These calculated values have been blurred a little, so none is exact.

For a system consisting of monolayer PdS2 on Rh(111) (remark: the sheet didn't stay whole; this method failed a lab check: a barrier's change between two contacts, against spectra), the approximate r2SCAN+rVV10 with HSE06 band edges electron barrier height is about 1.1 eV.
When V2Ga5 on top of Si(110) (remark: this method failed its lab check) is treated with approximate r2SCAN with HSE06 band edges, the electron barrier height is 0.54 eV.
Approximate r2SCAN with HSE06 band edges electron barrier height for Ni2Si on top of Si(111), with Ag segregation (remark: this method failed its lab check): about 0.5 eV.
Here the electron barrier height for InN(10-10) [P6_3mc] covered by Ni2Si(101) [Pnma] (remark: this method failed a lab check: a barrier's change between two metals on one substrate) is given by approximate r2SCAN+rVV10 with HSE06 band edges as -0.87 eV.
We consider Ni3Si on 3C-SiC(001) (remark: this method failed its lab check), for which the approximate r2SCAN with HSE06 band edges electron barrier height is about 0.31 eV.
For Ti on top of AlN(0001) (remark: this method failed its lab check), the approximate r2SCAN with HSE06 band edges electron barrier height is 2.50 eV.
